Surrogate-model predictions

surrogate DFT-HSE06 gives calcium replacing silicon neighboring calcium replacing silicon in quartz (SiO2) (P3_221) a binding energy (positive if they attract) (Fermi level at the valence band's top) of 0.93 eV.
ML-estimated DFT-HSE06 gives calcium replacing silicon neighboring titanium replacing silicon in beta-Si3N4 a binding energy (positive if they attract) (between neutral defects) of 0.59 eV.
surrogate DFT-HSE06 gives interstitial Cr next to interstitial Li in β-Ga2O3 (C2/m) a binding energy (positive if they attract) (Cr_i(+3) + Li_i(+1) → Cr_i–Li_i(+4)) of -0.89 eV.
ML-predicted DFT-HSE06 predicts that N on O's site next to interstitial K in alpha-Al2O3 (R-3c) has a binding energy (positive if they attract) (N_O(+1) + K_i(+1) → N_O–K_i(+2)) of -0.02 eV.
ML-DFT-HSE06 gives magnesium replacing carbon neighboring oxygen replacing carbon in 4H-SiC a binding energy (positive if they attract) (Mg_C(-1) + O_C(+2) → Mg_C–O_C(+1)) of 2.03 eV.
estimated DFT-HSE06 gives a hafnium vacancy neighboring an interstitial cobalt atom in baddeleyite-type HfO2 a binding energy (positive if they attract) (between neutral defects) of 6.86 eV.
estimated DFT-HSE06 gives phosphorus replacing gallium neighboring a gallium vacancy in wurtzite GaN (P6_3mc) a binding energy (positive if they attract) (P_Ga(+2) + v_Ga(-2) → P_Ga–v_Ga(0)) of 2.49 eV.
ML-estimated DFT-HSE06 gives a sulfur vacancy neighboring an interstitial lithium atom in tungstenite (WS2) (P6_3/mmc) a binding energy (positive if they attract) (v_S(0) + Li_i(+1) → v_S–Li_i(+1)) of 0.27 eV.
ML-DFT-HSE06 predicts that As on O's site next to interstitial Fe in ceria (CeO2) (Fm-3m) has a binding energy (positive if they attract) (As_O(-1) + Fe_i(0) → As_O–Fe_i(-1)) of 0.6 eV.
ML-DFT-HSE06 gives beryllium replacing lanthanum neighboring cadmium replacing lanthanum in A-type La2O3 a binding energy (positive if they attract) (between neutral defects) of 0.86 eV.
estimated DFT-HSE06 predicts that arsenic replacing yttrium neighboring a native oxygen interstitial in cubic Y2O3 has a binding energy (positive if they attract) (As_Y(-2) + O_i(-2) → As_Y–O_i(-4)) of -1.03 eV.
estimated DFT-HSE06 predicts that P on B's site next to interstitial Fe in BN (F-43m) has a binding energy (positive if they attract) (P_B(0) + Fe_i(0) → P_B–Fe_i(0)) of 1.6 eV.
ML-DFT-HSE06 gives Mo on Zn's site next to interstitial O in zinc-blende ZnSe (F-43m) a binding energy (positive if they attract) (Mo_Zn(+1) + O_i(0) → Mo_Zn–O_i(+1)) of 0.26 eV.
surrogate DFT-HSE06 predicts that yttrium replacing hafnium neighboring a hafnium vacancy in ordered Hf0.5Zr0.5O2 (Pc) (ordered alloy phase) has a binding energy (positive if they attract) (Y_Hf(0) + v_Hf(0) → Y_Hf–v_Hf(0)) of 0.86 eV.
surrogate DFT-HSE06 gives iodine on a lattice site neighboring manganese on a lattice site in diamond cubic Si (Fd-3m) a binding energy (positive if they attract) (I_Si(0) + Mn_Si(0) → I_Si–Mn_Si(0)) of 1.57 eV.
ML-estimated DFT-HSE06 gives Ti on Ge's site next to interstitial H in diamond-cubic Ge (Fd-3m) a binding energy (positive if they attract) (Fermi level at the valence band's top) of 0.34 eV.